Surrogate-model predictions for materials that may not exist (not calculations)

According to an ML model of a dielectric-dependent hybrid with spin–orbit coupling, the β-Ga₂O₃/β-Al₁.₂₅In₀.₅Ga₀.₂₅O₃ interface on a (010) β-Al₁.₂₅In₀.₂₅Ga₀.₅O₃ substrate (remark: this method failed a lab check) has a valence band offset (β-Ga₂O₃ relative to β-Al₁.₂₅In₀.₅Ga₀.₂₅O₃) of 0.11 eV.
At the ML-DFT (PBEsol) level, rhombohedral YScZrPbB₃N in R-3m shows an enthalpy of formation of -1.04 eV per atom.
According to ML-DFT (r2SCAN), a (10-12)-oriented hexagonal ordered Sn₀.₂₅Si₀.₇₅O surface in P-62c has a γ_surf of 0.73 J/m^2.
According to ML-DFT (r2SCAN), triclinic Cs₂Rb₃Pa₅Ti₅O₂₅ in P-1 has a predicted band gap E_g of 3.13 eV.
At the ML-HSE06 with spin–orbit coupling level, the gallium arsenide/Si₀.₉₆₈₇₅Ge₀.₀₃₁₂₅ interface on a (001) GaAs substrate (remark: this method failed a lab check) shows a valence band offset (GaAs relative to Si₀.₉₆₈₇₅Ge₀.₀₃₁₂₅) of 0.07 eV.
According to ML-DFT (r2SCAN), a neutral missing Ni atom in rhombohedral Sm₄Mn₃Al₁₅Fe₉Tc₂Ni₃ in R-3m (Ni-rich conditions) has a defect formation energy of 1.76 eV.
According to ML-r²SCAN+rVV10, monoclinic cesium lanthanum yttrium selenide (Cs₃LaY₂Se₆) in C2/m has a conduction-band effective mass of 0.53 m0.
According to ML-DFT (r2SCAN), Pb3Ti on amorphous Al2O3 (remark: a learned potential made the glass) has an unrelaxed work of separation of 0.43 J/m^2.
According to ML-DFT (r2SCAN), the Rb–O antisite pair in cubic rubidium molybdenum oxide (Rb₆Mo₂O₉) in Fm-3m (charge: 0) has a formation energy of a close antisite pair of 3.44 eV.
At the ML-r²SCAN+U level, monoclinic potassium nickel fluoride (K₃NiF₆) in P2₁/c shows a conduction-band effective mass of 18.5 m0.
At the ML-DFT (r2SCAN) level, monoclinic Cs₂HfPbAuO₆ in P2₁/m shows a hole effective mass of 2.07 m0.
According to ML-DFT (r2SCAN), a neutral missing Pd atom in hexagonal intermetallic Ti₃IrPdIn₃ in P-6 (Pd-rich conditions) has a defect formation energy of 1.97 eV.
According to ML-r²SCAN+rVV10, orthorhombic rubidium lanthanum silver sulfide (RbLa₂AgS₄) in Cmcm has a predicted band gap E_g of 1.78 eV.
According to ML-r²SCAN with HSE06 band edges, the titanium monoselenide/diamond(110) metal-semiconductor junction (remark: this method failed a lab check) has a Schottky barrier height for electrons of 4.16 eV.
At the ML-r²SCAN+rVV10 with HSE06 band edges level, Fm-3m Pt(111) on I4mm BaSrTi2O6(110) [perovskite (100)] (remark: this method failed a lab check) shows a Schottky barrier height for electrons of 0.70 eV.
According to ML-hybrid DFT (HSE06), orthorhombic copper nickel sulfide (CuNiS₂) in Pmn2₁ has a predicted band gap E_g of 0.00 eV.